# Surrogate-model predictions (not calculations)

Compound  Functional  Remark  ρ [g cm⁻³]
Fe64B22Zr14 metallic glass  ML-r2SCAN  a learned potential made the glass  7.13
a-Zn0.76Al0.24O0.57N0.37  ML-r2SCAN+rVV10  a learned potential made the glass  4.76
a-Al2O3–Nb2O5–Sc2O3 (41 mol% Al2O3, 40 mol% Nb2O5, 19 mol% Sc2O3)  ML-r2SCAN+rVV10  a learned potential made the glass  4.07
amorphous Ge69Se16Te15  ML-r2SCAN+rVV10  a learned potential made the glass  5.19
a-In2O3–SnO2–SiO2 (27.4 mol% In2O3, 54.8 mol% SnO2, 17.8 mol% SiO2)  ML-r2SCAN+rVV10  a learned potential made the glass  6.15
a-TiO2-ZrO2 (molar ratio 79:21)  ML-r2SCAN+rVV10  a learned potential made the glass  4.30
a-P2O5–SiO2–B2O3 (32.3 mol% P2O5, 49.6 mol% SiO2, 18 mol% B2O3)  ML-r2SCAN+rVV10  a learned potential made the glass  2.33
Fe56Y25Mg19 metallic glass  ML-r2SCAN  a learned potential made the glass  5.13